# ML estimates for possibly hypothetical materials (not simulated directly)

ML-HSE06 with spin–orbit coupling run on In0.125Ga0.875As0.25Sb0.75–Ga0.3125Al0.6875Sb heterointerface on InAs(001) (remark: this method failed a lab check) finished: valence band step from Al0.6875Ga0.3125Sb to In0.125Ga0.875As0.25Sb0.75 = 0.21 eV
ML-r2SCAN run on amorphous In64Zn21W15 oxide (remark: a learned potential made the glass) finished: static dielectric constant ε0 = 17.0
ML-PBEsol run on tetragonal Fe4LaSi2 [P4/nmm] finished: bulk resistivity at room temperature = 51 micro-ohm cm
ML-r2SCAN run on cubic CO2 (carbon dioxide) [Pm-3m], (111) facet finished: ionization potential (IP) = 9.36 eV
ML-HSE06 with spin–orbit coupling run on AlSb0.875As0.125–Al0.6875In0.3125As heterointerface on GaAs(001) (remark: this method failed a lab check) finished: conduction band step from AlAs0.125Sb0.875 to In0.3125Al0.6875As = 0.22 eV
ML-r2SCAN run on orthorhombic AuRhHfY [Amm2] finished: plasma frequency = 3.58 eV
ML-r2SCAN run on hexagonal Hg2Hf [P6/mmm] finished: shear modulus of elasticity = 41.6 GPa
ML-r2SCAN run on monoclinic AmSi4Ge3Ir [Cm] finished: formation energy = -0.29 eV per atom